Estimated by a model fitted to DFT

Formula & Functional & Remark & Result \\
\hline
trigonal BaZnO2 (0001)/hexagonal MoSe2 (0001) stack & ML-estimated r2SCAN+rVV10 & - & separation work 0.39 J/m2 \\
orthorhombic Ta3N5 (110)/monoclinic Ta2O5 (110) stack & ML-estimated r2SCAN+rVV10 & - & separation work 1.41 J/m2 \\
P-6m2 MoP(10-10) on Fm-3m PbSe(100) & ML-estimated r2SCAN+rVV10 & this method failed a lab check: work of separation & separation work 1.04 J/m2 \\
monoclinic Pt5Se4 (001)/cubic TiW (100) [bcc (100)] stack & ML-estimated r2SCAN+rVV10 & - & separation work 3.18 J/m2 \\
cubic LaPd3 (100)/scheelite CaWO4 (001) stack & ML-estimated r2SCAN+rVV10 & this method failed a lab check: work of separation & separation work 0.84 J/m2 \\
rhombohedral NaRhO2 (10-14)/zircon-type HfSiO4 (110) stack & ML-estimated r2SCAN+rVV10 & - & separation work 1.1 J/m2 \\
F-43m NiMnSb(110) on C2/c Cu6Sn5(100) & ML-estimated r2SCAN+rVV10 & - & separation work 1.9 J/m2 \\
hexagonal MoC (10-10)/half-Heusler ZrCoBi (100) stack & ML-estimated r2SCAN+rVV10 & this method failed a lab check: work of separation & separation work 3.48 J/m2 \\
hexagonal Sr (0001)/rhombohedral Bi2Te3 (0001) stack & ML-estimated r2SCAN+rVV10 & this method failed a lab check: work of separation & separation work 1.36 J/m2 \\
Pb(111) on Li-ended LiAlO2(101) (γ-LiAlO2 structure) & ML-estimated r2SCAN+rVV10 & this method failed a lab check: a work of adhesion's change between two substrates & ideal work of separation (W_sep) 0.35 J/m2 \\
tetragonal Pd4S (100)/trigonal MgO2H2 (0001) stack & ML-estimated r2SCAN+rVV10 & this method failed a lab check: work of separation & separation work 0.73 J/m2 \\
In (101) deposited on KBr (001) & ML-estimated r2SCAN+rVV10 & this method failed a lab check: a work of adhesion's change between two substrates & ideal work of separation (W_sep) 0.26 J/m2 \\